formula	space group	method	estimated least direct gap with spin-orbit coupling [eV]
Mg2Tl2Rh2Se2BrCl7	C2/m	ML-r2SCAN+rVV10	1.36
La2SiO4Br2	P63mc	ML-hybrid DFT (HSE06)	5.55
Ge24H38Cu4I6N4O4	P-1	ML-r2SCAN+rVV10	1.70
scandium tantalate (ScTaO4)	C2/c	ML-DFT (r2SCAN)	4.45
Na5TaO4F2	Pca21	ML-r2SCAN+rVV10	4.52
NaBa2LaTe4	P2/m	ML-hybrid DFT (HSE06)	1.59
C10H8CdN6Se2	P21/c	ML-hybrid DFT (HSE06)	3.57
BaTiWO6	P-31c	ML-hybrid DFT (HSE06)	4.38
TlCaSeI	R3m	ML-hybrid DFT (HSE06)	3.03
Rb8Sn7Bi7P15	I222	ML-r2SCAN+rVV10	0.96
Sr2(CuTe2)Cl2	P21212	ML-hybrid DFT (HSE06)	0.84
Rb4Cd3Cl10	I4/mmm	ML-hybrid DFT (HSE06)	4.00
Li2PbCdS4	P4/mbm	ML-hybrid DFT (HSE06)	1.70
Sr2Ir2TeSF2	P4mm	ML-hybrid DFT (HSE06)	0.67
Ca3Tl3Cd2PbCl15	Cmcm	ML-r2SCAN+rVV10	3.82
ScBrCl2	P-1	ML-r2SCAN+rVV10	3.56